Machine-learning estimates, not calculations

BiOCl(001) with a Ba(110) overlayer by ML-r2SCAN+rVV10 (remark: this method failed a lab check: a work of adhesion's change between two substrates) => interfacial cleavage energy 0.94 J m-2
Mo2N(001) with a Ca(111) overlayer by ML-r2SCAN+rVV10 (remark: this method has passed no lab check, and failed one on pairs that react) => interfacial cleavage energy 1.83 J m-2
Pm-3m Pd3Sn(110) on I-42d CuInS2(110) by ML-r2SCAN+rVV10 (remark: this method failed a lab check: work of separation) => work of separation (WoS) 1.88 J m-2
cubic GaAs(110) on a cubic Rb2Se(111) substrate by ML-r2SCAN+rVV10 => work of separation (WoS) 0.24 J m-2
R32 Ni3Se2(01-12) on F-43m ZrCoBi(110) by ML-r2SCAN+rVV10 (remark: this method failed a lab check: work of separation) => work of separation (WoS) 2.14 J m-2
rhombohedral TlSbTe2(0001) on a hexagonal Si3N4(10-10) substrate by ML-r2SCAN+rVV10 => work of separation (WoS) 0.56 J m-2
TaB(101) with a Mo(110) overlayer by ML-r2SCAN+rVV10 (remark: this method has passed no lab check, and failed one on pairs that react) => interfacial cleavage energy 4.64 J m-2
P-6m2 MoP(10-10) on Ccce AuSn4(010) by ML-r2SCAN+rVV10 => work of separation (WoS) 1.47 J m-2
Pm-3m CoAl(110) on Pnma CaTiO3(001) by ML-r2SCAN+rVV10 (remark: this method failed a lab check: work of separation) => work of separation (WoS) 1.18 J m-2
hexagonal YbSi2(11-21) on an orthorhombic PtGe(001) substrate by ML-r2SCAN+rVV10 => work of separation (WoS) 2.09 J m-2
hexagonal Lu(10-10) on a trigonal CaCd2As2(0001) substrate by ML-r2SCAN+rVV10 (remark: this method failed a lab check: work of separation) => work of separation (WoS) 2.27 J m-2
hexagonal C(0001) on a hexagonal Ti(0001) substrate by ML-r2SCAN+rVV10 => work of separation (WoS) 1.99 J m-2
ScPO4(100) with a NiAl(110) overlayer by ML-r2SCAN+rVV10 (remark: this method failed a lab check: a work of adhesion's change between two substrates) => interfacial cleavage energy 0.54 J m-2
rhombohedral RbHoS2(10-14) on an orthorhombic CsS(101) substrate by ML-r2SCAN+rVV10 => work of separation (WoS) 0.31 J m-2
monoclinic Lu2WO6(100) on an orthorhombic CdP2(110) substrate by ML-r2SCAN+rVV10 => work of separation (WoS) 0.94 J m-2
P63/mmc Ti(10-11) on Pm-3m ScPt3(111) by ML-r2SCAN+rVV10 => work of separation (WoS) 4.88 J m-2